Estimates for ideal, clean interfaces

At the estimated r2SCAN+rVV10 level, P63/mmc Ti2GaC(0001) on P63/mmc LiO(0001) (remark: this method failed a lab check: work of separation) shows a work of separation of 10.85 J/m². According to estimated r2SCAN+rVV10, Fm-3m CoSi2(110) on Pm-3m PrHg(110) has a work of separation of 2.81 J/m². At the estimated r2SCAN+rVV10 level, RuAl(110) on CoSi(001) (FeSi structure) (remark: this method has passed no lab check, and failed one on pairs that react) shows a work of separation of 4.22 J/m². According to estimated r2SCAN+rVV10, Fm-3m BaO(100) on Pnma Na2S5(011) has a work of separation of 0.36 J/m². At the estimated r2SCAN+rVV10 level, Pnnm PtO2(010) on P212121 BaSiO3(001) shows a work of separation of 0.95 J/m². At the estimated r2SCAN+rVV10 level, trigonal CaMg₂Sb₂ (101̄1) on a trigonal CaMg₂Bi₂ (101̄1) substrate shows a work of separation of 1.05 J/m². At the estimated r2SCAN+rVV10 level, C2/c SrAl4O7(100) on Pnma BaCO3(100) shows a work of separation of 0.85 J/m². At the estimated r2SCAN+rVV10 level, Sr-ended SrHfO₃ (010) (orthorhombic perovskite structure) with an Al (001) overlayer (remark: this method failed a lab check: a work of adhesion's change between two substrates) shows a work of separation of 1.03 J/m². At the estimated r2SCAN+rVV10 level, TaN-ended TaN (0001) (ε-TaN structure) with a Cd (0001) overlayer (remark: this method has passed no lab check, and failed one on pairs that react) shows a work of separation of 1.23 J/m². According to estimated r2SCAN+rVV10, D03 Fe₃Si (100) on a cubic SrTiO₃ (110) substrate (remark: this method failed a lab check: work of separation) has a work of separation of 1.87 J/m². At the estimated r2SCAN+rVV10 level, tetragonal Ta₂Se (001) on a cubic CsPbBr₃ (100) substrate (remark: this method failed a lab check: work of separation) shows a work of separation of 0.34 J/m². At the estimated r2SCAN+rVV10 level, delafossite PtCoO₂ (0001) on a C40 NbGe₂ (0001) substrate shows a work of separation of 5.71 J/m². According to estimated r2SCAN+rVV10, Si-ended Mo₅Si₃ (110) (W5Si3 structure) with a Ce (001) overlayer (remark: this method has passed no lab check, and failed one on pairs that react) has a work of separation of 2.97 J/m². At the estimated r2SCAN+rVV10 level, hexagonal Ru₇B₃ (101̄0) on an orthorhombic ScAlO₃ (100) substrate (remark: this method failed a lab check: work of separation) shows a work of separation of 1.98 J/m². At the estimated r2SCAN+rVV10 level, I4/mmm MoSi2(001) on Fm-3m DyH2(110) shows a work of separation of 2.05 J/m². At the estimated r2SCAN+rVV10 level, rhombohedral B₆P (101̄1) on an orthorhombic BiInO₃ (010) substrate shows a work of separation of 2.91 J/m². According to estimated r2SCAN+rVV10, R-3m HgIn(01-12) on P-31m Ta2N(11-2-1) has a work of separation of 2.16 J/m². At the estimated r2SCAN+rVV10 level, hexagonal Dy (0001) on a cubic HfN (100) substrate shows a work of separation of 2.47 J/m². According to estimated r2SCAN+rVV10, B2 TbMg (100) on a tetragonal Sr₂ZnN₂ (001) substrate (remark: this method failed a lab check: work of separation) has a work of separation of 2.2 J/m². At the estimated r2SCAN+rVV10 level, cubic SrHg (100) on a tetragonal AgLaOS (102) substrate (remark: this method failed a lab check: work of separation) shows a work of separation of 1.38 J/m². At the estimated r2SCAN+rVV10 level, Pnma BaH2(100) on I4/mmm SnF4(001) shows a work of separation of 1 J/m². At the estimated r2SCAN+rVV10 level, R-3m PtCoO2(01-12) on Pm-3m PrHg(100) shows a work of separation of 3.5 J/m². At the estimated r2SCAN+rVV10 level, cubic TaN (100) on a hexagonal YCu₅ (0001) substrate shows a work of separation of 2.17 J/m². According to estimated r2SCAN+rVV10, cubic Laves phase YNi₂ (110) on a tetragonal Nb₃Si (110) substrate has a work of separation of 4.28 J/m². According to estimated r2SCAN+rVV10, rhombohedral CdCN₂ (011̄2) on a scheelite-type CaZnF₄ (001) substrate has a work of separation of 0.56 J/m². At the estimated r2SCAN+rVV10 level, Pm-3m SrTl(111) on Fm-3m TiN(100) shows a work of separation of 1.01 J/m². At the estimated r2SCAN+rVV10 level, orthorhombic Sr₃GeO (100) on a cubic GeTe (110) substrate shows a work of separation of 1.32 J/m². According to estimated r2SCAN+rVV10, ZrSiO₄ (101) (zircon structure) with an Y (0001) overlayer (remark: this method failed a lab check: a work of adhesion's change between two substrates) has a work of separation of 2.2 J/m². According to estimated r2SCAN+rVV10, tetragonal NbP (101) on a cubic NbN (100) substrate has a work of separation of 2.31 J/m². According to estimated r2SCAN+rVV10, tetragonal Hf₂Si (101) on a tetragonal Ni₂B (101) substrate has a work of separation of 4.58 J/m². According to estimated r2SCAN+rVV10, Fm-3m Ag(111) on Pnnm Pd2B(110) has a work of separation of 2.15 J/m². According to estimated r2SCAN+rVV10, Fm-3m Ir2P(110) on I-42m Ag2ZnSnS4(001) (remark: this method failed a lab check: work of separation) has a work of separation of 1.6 J/m².